Machine-learning estimates, not calculations

monoclinic HfO2, B substituting for Hf beside As replacing an O atom | surrogate HSE06 | binding energy (positive if they attract) (between neutral defects) 4.14 eV